- B–Nb–Ta–O glass (25 at.% B, 9.3 at.% Nb, 1.4 at.% Ta and 64.3 at.% O): ML-DFT-r2SCAN (remark: a learned potential made the glass) static dielectric constant 8.0
- a-Al0.5Lu0.5O1.29N0.14–GaN interface: ML-r2SCAN with hybrid band edges (remark: a learned potential made the glass; this method failed a lab check) electron barrier 1.76 eV
- Sr4HfGe3O12 in P3m1: ML-DFT-r2SCAN shear modulus 104 GPa
- In0.6875Al0.3125As0.6875Sb0.3125/Al0.4375Ga0.5625As0.125Sb0.875 on InAs(001): ML-HSE06 + spin-orbit coupling (remark: this method failed a lab check) electron barrier from the first layer into the second 0.71 eV
- BaZn2(AsO4)2 in P21/c, substitutional sodium on the barium site: ML-DD-RSH-CAM (remark: further charges may be stable) transition level above valence band (+1/0) 1.57 eV
- Eu4MgC3O12 in P-1: ML-DFT-r2SCAN plasma frequency 0.27 eV
- LiGaO2(100) (β-NaFeO2 type) covered by V(110): ML-r2SCAN+rVV10 (remark: this method failed a lab check) work of separation 3.03 J/m²
- V4PtB4 in Immm, (011) surface: ML-DFT-r2SCAN surface energy 3.12 J/m2
- SrZr0.25Sn0.75O3/LaGaO3 on K0.5Ag0.5NbO3(001): an ML model of a dielectric-dependent hybrid + spin-orbit coupling (remark: this method failed a lab check) hole barrier from the first layer into the second -0.62 eV
- amorphous K64Si19Ca17 oxide: ML-r2SCAN+rVV10 (remark: a learned potential made the glass) density 2.87 g/cm³
- AgCuGaTe3 in Cc, (110) surface: ML-r2SCAN+rVV10 surface energy 0.46 J/m2
- Si–K–O–N glass (28.9 at.% Si, 17.7 at.% K, 26.7 at.% O and 26.7 at.% N): ML-r2SCAN+rVV10 (remark: a learned potential made the glass) formation energy -1.85 eV/atom
- beta-K2SO4-type Rb2MoO4, (210) surface: ML-r2SCAN+rVV10 surface energy 0.36 J/m2
- Nb3Sn3C5 in P63/mmc, Sn and Nb on each other's sites, charge: 0: ML-DFT-r2SCAN energy to exchange two nearby atoms 4.27 eV
- AgInO2(01-12)/CaTiO3(010) heterointerface: ML-r2SCAN+rVV10 with HSE06 band edges valence offset (film less substrate) 1.15 eV
- Li2Cu2ZrSe4 in P-1, (21-2) surface: ML-r2SCAN+rVV10 ionization potential 4.75 eV
- Cs2HgO2(001) grown on SiGe(110): ML-r2SCAN+rVV10 (remark: this method failed a lab check) work of separation 0.29 J/m²
- KxAg1−xTaO3 (x = 0.5)/SrSnxTi1−xO3 (x = 0.25) interface on a (001) SrTiO3 substrate: an ML model of a dielectric-dependent hybrid + spin-orbit coupling (remark: this method failed a lab check) electron barrier from the first layer into the second 0.00 eV
- RhAgP in Pnma: ML-DFT-r2SCAN plasma frequency 3.71 eV
- Bi2SbAsS6 in P-3: ML-r2SCAN+rVV10 (remark: without LO-TO splitting) highest zone-center phonon 330 cm-1
- AgBe2InSe4 in I-4, substitutional aluminum on the beryllium site: an ML model of the study of a defect (r2SCAN, against HSE06's band edges) (remark: further charges may be stable) defect's formation energy in mid-gap, under the growth that favours it 0.30 eV
- YSb on InGaAs2(001): ML-DFT-r2SCAN interface energy 0.02 J/m²
- Si1−xGex (x = 0.53125)/Si1−xGex (x = 0.40625) interface on a (001) Si0.25Ge0.75 substrate: ML-HSE06 + spin-orbit coupling (remark: this method failed a lab check) hole barrier from the first layer into the second 0.06 eV
- FeGe2Au in P-3: ML-DFT-r2SCAN estimated band gap 0.00 eV